Estimates, from a fitted model

For each compound: ML-estimated static dielectric constant; ML-estimated bulk modulus [GPa]; ML-estimated melting point [K]; ML-estimated formation enthalpy [eV/atom]; ML-estimated modulus of elasticity [GPa]
Ba₃LaSb₃O₁₂ (R3̄m, No. 166): 16.7, 115, 1843, -2.6, 144
YH₂BrO₂: 10.6, 54, 977, -2.2, 73
MgCu₄H₆C₂S₁₈B₄: 5.8, 29.7, 747, -0.38, 34.7
NaFe(CO3)2: 9.2, 68, 1025, -1.7, 91
lithium magnesium titanium sulfide Li₂MgTiS₄: 24.1, 52, 1273, -1.6, 72
Dy₄Ge(SO)₄: 15.1, 110, 1803, -2.8, 128
SrTePtO₆: 9.1, 101, 1628, -1.6, 122
Y2Te3O12: 13.9, 124, 1515, -2.0, 172